Properties predicted by machine learning for possibly hypothetical materials:

(301)-oriented Ni2RuGe3 surface in Pnma, No. 62
functional: ML-DFT (r2SCAN)
work function: 4.7 eV

Mg6LuKS8 in Fm-3m, No. 225
functional: ML-HSE06 with spin-orbit coupling where it matters, averaged at 300 K, over all directions
⟨m_h*⟩ (HSE06): 1.2 m0

HBe2BO4 in P-3m1, (01-13) surface
functional: ML-DFT (r2SCAN)
γ_surf: 0.8 J m-2

(11-20)-oriented ZrZnSr3O6 surface in R-3c, No. 167
functional: ML-DFT (r2SCAN)
adsorption energy E_ads of S at the r2SCAN level: -0.3 eV

(10-11)-oriented Au4Zn3Sc4MgO12 surface in R-3m, No. 166, from the bulk band edges
functional: ML-DFT (r2SCAN)
ionization potential (IP): 4.5 eV

Fe2CsS3 in Cmcm, No. 63
functional: ML-hybrid DFT (HSE06)
ε_inf: 5.1

GaRh5V2 in Pbam, No. 55
functional: ML-DFT (r2SCAN)
plasma energy: 2.1 eV

PdPt9Zn2 in P4/mmm, (221) surface
functional: ML-RPBE
RPBE ΔE_ads(*N): 0.4 eV

CaBr2·6H2O in P321, N on O's site, in the growth that favours it most
functional: ML-r2SCAN+rVV10 with HSE06 band edges
remark: further charges may be stable
formation energy (E_F = E_g/2): 2.2 eV

magnesium hydride (101) [P42/mnm]/dicalcium germanide (001) [Pnma] heterostructure
functional: ML-r2SCAN+rVV10 with HSE06 band edges
valence band step from Ca2Ge to MgH2: -3.4 eV

La2MgRuO6 in P21/c, neutral O vacancy, O-rich
functional: ML-DFT (r2SCAN)
E_f: 4.7 eV

Rb2P3(111) [Fmmm] on silicon(100) [Fd-3m]
functional: ML-r2SCAN+rVV10
remark: this method failed a lab check
work of interfacial separation: 0.9 J m-2

Ag, single calcium impurity atom
functional: ML-DFT (r2SCAN)
heat of solution ΔH_sol from the pure element: -0.4 eV

(310)-oriented ReC surface in Pm-3m, No. 221
functional: ML-DFT (r2SCAN)
γ_surf: 3.2 J m-2

La0.5Bi0.5Al0.25Sc0.75O3/LaGa0.5Sc0.5O3 on KNbO3(001)
functional: an ML model of a dielectric-dependent hybrid+SOC
remark: this method failed a lab check
valence band step from LaGa0.5Sc0.5O3 to La0.5Bi0.5Al0.25Sc0.75O3: 0.8 eV

rubidium chloride (100) [Fm-3m] with a ruthenium(10-11) [P63/mmc] overlayer
functional: ML-r2SCAN+rVV10 with HSE06 band edges
remark: this method failed a lab check
Φ_Bn: 2.0 eV

C in P63/mmc, dilute Sr solute
functional: ML-r2SCAN+rVV10
heat of solution ΔH_sol from the pure element: 7.5 eV

β-Ga2O3(100) contacted by ZrGa2
functional: ML-r2SCAN with HSE06 band edges
remark: this method failed a lab check
Φ_Bn: 0.1 eV

(001)-oriented ZrTh3K8Po12 surface in P2, No. 3
functional: ML-DFT (r2SCAN)
γ_surf: 0.2 J m-2

Pm-3m TiTc(110) on I4/mcm CsN3(112)
functional: ML-r2SCAN+rVV10
remark: this method failed a lab check
work of interfacial separation: 1.2 J m-2

Al3GaO6 in R-3, No. 148, barium interstitial defect (Ba_i), under the most favorable growth conditions for the defect
functional: ML-r2SCAN with HSE06 band edges
remark: further charges may be stable
formation energy (E_F = E_g/2): 8.7 eV

melt-quenched amorphous Ge17As5Te68Se10
functional: an ML model of a learned potential
density: 5.2 g/cm^3

Mo3Pt/a-ZrO2
functional: ML-DFT (r2SCAN)
remark: a learned potential made the glass; this method failed a lab check
EWF: 4.2 eV

Sn2CoCa in Cmcm, No. 63
functional: ML-DFT (r2SCAN)
plasma energy: 3.1 eV